Estimates for ideal, clean interfaces

Task: estimate the estimated r²SCAN+rVV10 result for Fd-3m LuIr2(100) on P4_2/mnm IrO2(100).
Answer: ideal work of separation 4.51 J m-2

Q: What does estimated r²SCAN+rVV10 give for P4/mmm Sr2Nb5O9(001) on Pm-3m TbZn(110)?
A: The ideal work of separation is 2.03 J m-2.

Q: What does estimated r²SCAN+rVV10 give for Pm-3m ThRh3(110) on Pm-3m LiTl(110)?
A: The ideal work of separation is 2.72 J m-2.

Task: estimate the estimated r²SCAN+rVV10 result for Fm-3m Al(110) on Pm-3n Mo3Ga(111).
Answer: ideal work of separation 4.02 J m-2

Task: estimate the estimated r²SCAN+rVV10 result for I4/mmm In(001) on Pm-3m CuAu3(110).
Answer: ideal work of separation 2.34 J m-2

Q: What does estimated r²SCAN+rVV10 give for R-3m PtTe(0001) on P6_422 TaSi2(0001)?
A: The ideal work of separation is 1.36 J m-2.

Q: What does estimated r²SCAN+rVV10 give for P6_3/mmc Ti2AlN(0001) on P6_3/m Si3N4(10-10) (remark: this method failed a lab check: work of separation)?
A: The ideal work of separation is 4.11 J m-2.

Q: What does estimated r²SCAN+rVV10 give for Pm-3m TbZn(110) on P-1 HfZrO4(001) [baddeleyite (001)] (remark: this method failed a lab check: work of separation)?
A: The ideal work of separation is 2.08 J m-2.

Q: What does estimated r²SCAN+rVV10 give for C2/m TiO(20-1) on P4/nmm LaOCl(001) (remark: this method failed a lab check: work of separation)?
A: The ideal work of separation is 0.61 J m-2.

Q: What does estimated r²SCAN+rVV10 give for Fd-3m TiW(100) [bcc (100)] on P2_13 FeSi(100) (remark: this method failed a lab check: work of separation)?
A: The ideal work of separation is 5.23 J m-2.

Q: What does estimated r²SCAN+rVV10 give for R-3m SnSb2Te4(0001) on P-3m1 Sm2O2S(01-11)?
A: The ideal work of separation is 0.28 J m-2.

Q: What does estimated r²SCAN+rVV10 give for Immm V3B4(001) on I4_1md TaP(101)?
A: The ideal work of separation is 4.19 J m-2.

Q: What does estimated r²SCAN+rVV10 give for Pnnm CrB4(101) on Pnma CaTiO3(010) (remark: this method failed a lab check: work of separation)?
A: The ideal work of separation is 1.69 J m-2.

Task: estimate the estimated r²SCAN+rVV10 result for Fd-3m ZrMo2(110) on Pm-3m TmIn3(100).
Answer: ideal work of separation 3.3 J m-2

Q: What does estimated r²SCAN+rVV10 give for Zn(0001) on top of TiSi2(111) (C49 structure) (remark: this method has passed no lab check, and failed one on pairs that react)?
A: The ideal work of separation is 1.48 J m-2.

Task: estimate the estimated r²SCAN+rVV10 result for Ba(110) on top of BaF2(111) (fluorite type) (remark: this method failed a lab check: a work of adhesion's change between two substrates).
Answer: ideal work of separation 0.44 J m-2